At the ML-r²SCAN level, Nb5Ni4Pt (P4/mmm) shows a second-order elastic constant C33 of 342 GPa.